Machine-learning estimates, not calculations

{"formula": "alpha-quartz SiO2", "sg": "P3221", "case": "substitutional gallium on the silicon sublattice next to zinc on the silicon site", "xc": "estimated HSE06", "remark": "shallow levels aren't counted", "ε(0/-1) − E_V [eV]": 1.8}
{"formula": "HfO2", "sg": "P21/c", "case": "N in interstitial configuration with charge +1, monoclinic", "xc": "surrogate r2SCAN", "rate-limiting migration barrier [eV]": 2.33}
{"formula": "bixbyite In2O3", "case": "nearest-neighbor pair of a Sc_In substitution and molybdenum on the indium site", "xc": "ML-predicted HSE06", "remark": "shallow levels aren't counted", "(+3/+2) level measured from the valence band maximum [eV]": 1.64}
{"formula": "wurtzite AlN", "sg": "P63mc", "case": "Be-on-Al substitution directly beside Ta occupying one Al site", "xc": "ML-HSE06", "equilibrium binding energy at the valence band's top [eV]": 0.22}
{"formula": "2H-MoS2", "case": "one Na atom in place of a host Mo atom in the first coordination shell of In at a site normally held by Mo", "xc": "estimated HSE06", "binding energy of the pair in charge state -2 [eV]": 0.34}
{"formula": "beta-Ga2O3", "sg": "C2/m", "case": "substitutional Nb on the Ga sublattice next to a Sb_Ga substitution", "xc": "ML-estimated HSE06", "remark": "shallow levels aren't counted", "+3/+2 level relative to the VBM [eV]": 2.82}
{"formula": "sinoite (Si2N2O)", "case": "Zr_Si-F_i complex", "xc": "ML-predicted HSE06", "binding energy (positive if they attract) (Zr_Si(0) + F_i(0) → Zr_Si–F_i(0)) [eV]": 0.98}
{"formula": "3C-SiC", "case": "single P atom replacing Si as a nearest neighbour of a single S atom replacing C", "xc": "ML-predicted HSE06", "binding energy of the neutral pair [eV]": -0.18}
{"formula": "2H-WS2", "sg": "P63/mmc", "case": "nearest-neighbor pair of chlorine substituting for sulfur and boron in place of one tungsten atom", "xc": "ML-estimated HSE06", "pair binding energy for a Fermi level at mid-gap [eV]": 1.72}
{"formula": "α-Al2O3", "case": "K on Al's site next to interstitial Cr", "xc": "surrogate HSE06", "binding energy (positive if they attract) (K_Al(-1) + Cr_i(+3) → K_Al–Cr_i(+2)) [eV]": 2.4}
{"formula": "rock-salt MgO", "case": "Be on Mg's site next to Na on Mg's site", "xc": "ML-predicted HSE06", "association energy for Be_Mg(0) + Na_Mg(-1) → Be_Mg–Na_Mg(-1) [eV]": 0.28}
{"formula": "C", "sg": "Fd-3m", "case": "Mg on C's site next to Zn on C's site", "xc": "ML-predicted HSE06", "complex binding energy for total charge 0 [eV]": 6.73}